According to ML-r2SCAN+rVV10, amorphous GeAsSbSe (atomic ratio Ge:As:Sb:Se = 29:24:11:36) (remark: a learned potential made the glass) has a density of 4.90 g/cc.